Predictions of a model fitted to DFT for materials that may not exist.

With ML-DFT (r2SCAN), we obtain for Sc2Ge in No. 140 an average volume per atom of 20.7 Å3/atom.